Machine-learning estimates, not calculations

Formula; Case; Theory; Remark; Result
polar orthorhombic HfO2; C on O's site next to interstitial K; ML-predicted HSE06; shallow levels aren't counted; distance of the +3/+1 level below the conduction band 3.28 eV
baddeleyite (ZrO2); one Na atom in place of a host Zr atom in the first coordination shell of one Y atom in place of a host Zr atom; ML-estimated HSE06; shallow levels aren't counted; -1/-2 thermodynamic level below the CBM 4.1 eV
4H-SiC; complex of substitutional Be on the C sublattice and a K interstitial; ML-HSE06; shallow levels aren't counted; E_C − ε(+1/0) 2.59 eV
theta-Al2O3; Re_Al-W_Al pair; ML-estimated HSE06; shallow levels aren't counted; distance of the +4/+3 level below the conduction band 5.34 eV